Estimates, from a fitted model

Columns: ML-estimated Debye temperature [K]; ML-estimated formation energy [eV/atom]; ML-estimated tensile modulus [gigapascals]
Ir3Al2: 350 -0.71 315
LaPt2As: 210 -1.07 105
CuRh2Te3.79S0.21: 180 -0.39 63
GeS0.68Se0.32: 250 -0.34 52
NaAl0.98Ga0.02Ge: 280 -0.28 52
NdSbO4: 420 -2.66 161
LaB2Ru: 390 -0.56 194
GaAsH12C3: 250 -0.08 13.0
Sc5InSn3: 310 -0.74 121
LaCuGa2.9Al0.1: 330 -0.55 119
Mg3PtRuO6: 490 -2.07 193
GeCuS2: 330 -0.41 84
Pb0.4Sn0.6Se0.2Te0.8: 190 -0.35 61
YSi14Ge2Ru2W6: 530 -0.37 328
BaMgNi(VO4)2: 440 -2.60 119
LiNO2: 360 -1.00 38.3
Be0.8Si0.2: 950 0.02 235
Rb3Ni2Zn3Mg2F17: 400 -2.93 93
Mn2As2O: 270 -0.78 78
NdH6Ir2Pt: 280 -0.37 105
LaB2N2: 570 -1.27 238
GaAs0.62P0.38: 370 -0.46 122
Sn2PPt2: 230 -0.52 127
Sr2Cr2Sn2OF2: 260 -1.98 83